CuAlGeS4 [I-4, tetragonal], Ga at the Ge position (Ga_Ge), in the growth that favours it most by ML-r²SCAN with HSE06 band edges (remark: further charges may be stable) -> E_form (EF at midgap) 0.01 eV
NaCoSi2O6 [C2/c], Al on Si's site by an ML model of the study of a defect (r²SCAN, against HSE06's band edges, with one trapped carrier's self-interaction removed) (remark: further charges may be stable) -> defect formation energy E_f (EF at midgap, most favorable chemical potentials) 0.98 eV
Ga5C3N [P63mc, hexagonal], C vacancy (V_C), in the growth that favours it most by ML-r²SCAN with HSE06 band edges (remark: further charges may be stable) -> E_form (EF at midgap) 0.87 eV
MgBe2S3 [Cc, monoclinic], Au at the Mg position (Au_Mg) by an ML model of the study of a defect (r²SCAN, against HSE06's band edges) (remark: further charges may be stable) -> defect formation energy E_f (EF at midgap, most favorable chemical potentials) 0.56 eV
Pb3Lu2O6 [I4/mmm, tetragonal], Pb interstitial (Pb_i), in the growth that favours it most by ML-r²SCAN with HSE06 band edges (remark: further charges may be stable) -> E_form (EF at midgap) 1.70 eV
SnS2 [P21/c], interstitial S, in the growth that favours it most by ML-r²SCAN+rVV10 with HSE06 band edges (remark: further charges may be stable) -> E_form (EF at midgap) 0.66 eV
GaSi3N5 [P-6, hexagonal], N interstitial (N_i), in the growth that favours it most by ML-r²SCAN with HSE06 band edges (remark: further charges may be stable) -> E_form (EF at midgap) 4.40 eV
LaTh2Sb3Te [Cc, monoclinic], N at the Te position (N_Te), in the growth that favours it most by ML-r²SCAN+rVV10 with HSE06 band edges (remark: further charges may be stable) -> E_form (EF at midgap) 2.35 eV
Mg2ZnTe3 [Cc, monoclinic], N at the Te position (N_Te), in the growth that favours it most by ML-r²SCAN+rVV10 with HSE06 band edges (remark: further charges may be stable) -> E_form (EF at midgap) 1.34 eV
Na2ZnSnS4 [I-4], Na on Sn's site, in the growth that favours it most by ML-r²SCAN with HSE06 band edges (remark: further charges may be stable) -> E_form (EF at midgap) 2.60 eV
Y3Ga5O12 (yttrium gallium garnet) [Ia-3d, cubic], Se in an interstitial position (Se_i) by an ML model of the study of a defect (r²SCAN, against HSE06's band edges) (remark: further charges may be stable) -> defect formation energy E_f (EF at midgap, most favorable chemical potentials) 6.02 eV
ordered W0.5Mo0.5O3 [Amm2, orthorhombic], Ta at the W position (Ta_W) by an ML model of the study of a defect (r²SCAN, against HSE06's band edges) (remark: further charges may be stable) -> defect formation energy E_f (EF at midgap, most favorable chemical potentials) 0.98 eV
AgVO3·H2O [Pnma, orthorhombic], W at the vanadium position (W_V), in the growth that favours it most by ML-r²SCAN+rVV10 with HSE06 band edges (remark: further charges may be stable) -> E_form (EF at midgap) 0.75 eV
GaTe (gallium telluride) [P63/mmc, hexagonal], F at the Te position (F_Te), in the growth that favours it most by ML-r²SCAN+rVV10 with HSE06 band edges (remark: further charges may be stable) -> E_form (EF at midgap) 1.60 eV
SbF3 [R-3], interstitial Sb, in the growth that favours it most by ML-r²SCAN+rVV10 with HSE06 band edges (remark: further charges may be stable) -> E_form (EF at midgap) 2.87 eV
VAl35As18P18 [Pm], Rh on Al's site, in the growth that favours it most by ML-r²SCAN+rVV10 with HSE06 band edges (remark: further charges may be stable) -> E_form (EF at midgap) 2.74 eV